{"formula": "Y3PtSc3La2", "sg": "P-62m", "xc": "ML-r2SCAN", "predicted band-gap energy [eV]": 0.00}